Task: estimate the ML-r2SCAN+rVV10 and r2SCAN result for AsNF2 (Cmc21).
Answer: magnitude of d_h 4.11 pC/N

Task: estimate the ML-r2SCAN result for As₂CsMg₅N₃O₁₅ (P2₁2₁2₁).
Answer: magnitude of d_h 0.04 pC/N

Q: What does ML-r2SCAN give for ordered NaSe₁.₅S₀.₅ (Pm)?
A: The magnitude of d_h is 2.71 pC/N.

Q: What does ML-r2SCAN+rVV10 and r2SCAN give for ordered Ba₀.₇₅Sr₀.₂₅CaMgSb₂ (Cmc2₁)?
A: The magnitude of d_h is 1.78 pC/N.

Task: estimate the ML-r2SCAN result for RhAsSe (Pca21).
Answer: magnitude of d_h 0.22 pC/N

Q: What does ML-r2SCAN give for RbSb4F13 (I-4)?
A: The magnitude of d_h is 0.00 pC/N.

Task: estimate the ML-r2SCAN+U and HSE06 result for Mg₂O₈Ti₃ (P6₃mc).
Answer: magnitude of d_h 3.11 pC/N

Q: What does ML-r2SCAN and PBEsol+U give for Ag₂GePoS₄ (I4̄2m)?
A: The magnitude of d_h is 0.84 pC/N.

Q: What does ML-r2SCAN+U and HSE06 give for As₆FeO₂₄Ta₃ (R3)?
A: The magnitude of d_h is 0.47 pC/N.

Q: What does ML-r2SCAN+rVV10 and r2SCAN give for ordered As₂Se₁.₅S₁.₅ (Cm)?
A: The magnitude of d_h is 7.62 pC/N.

Task: estimate the ML-r2SCAN result for NaO₇P₂Sc (P2₁).
Answer: magnitude of d_h 3.64 pC/N

Task: estimate the ML-r2SCAN+U and HSE06 result for As₂Cr₃Ga₂O₁₂ (P1).
Answer: magnitude of d_h 3.19 pC/N

Task: estimate the ML-r2SCAN result for Cu₆Se₈TaV (P4̄m2).
Answer: magnitude of d_h 0.11 pC/N

Q: What does ML-r2SCAN+U and HSE06 give for Ca₂CrGaO₆ (P312)?
A: The magnitude of d_h is 0.50 pC/N.

Q: What does ML-r2SCAN give for Ag₂F₂SSeSr₂ (P4mm)?
A: The magnitude of d_h is 0.53 pC/N.

Task: estimate the ML-r2SCAN result for B₆Mg₄O₁₂Te (I4̄3m).
Answer: magnitude of d_h 0.00 pC/N

Task: estimate the ML-r2SCAN+rVV10 and HSE06 result for MgSnTe₂ (P4̄m2).
Answer: magnitude of d_h 0.72 pC/N

Task: estimate the ML-r2SCAN result for Ag2SnGeSe4 (Pmn21).
Answer: magnitude of d_h 2.29 pC/N

Task: estimate the ML-r2SCAN+U and HSE06 result for FeKO₄Zr (P2₁).
Answer: magnitude of d_h 3.71 pC/N

Task: estimate the ML-r2SCAN result for Li₂O₃Pb (Cmc2₁).
Answer: magnitude of d_h 2.67 pC/N

Task: estimate the ML-r2SCAN+U and HSE06 result for GeO₆Po₂Sr (R3).
Answer: magnitude of d_h 27.21 pC/N

Q: What does ML-r2SCAN+rVV10 and r2SCAN give for InSe₃Y (Pm)?
A: The magnitude of d_h is 4.42 pC/N.

Task: estimate the ML-r2SCAN result for CaCrMg₂N₄ (Pmn2₁).
Answer: magnitude of d_h 1.22 pC/N

Task: estimate the ML-r2SCAN result for BiLa₃O₁₂Sc₄ (Pm).
Answer: magnitude of d_h 2.93 pC/N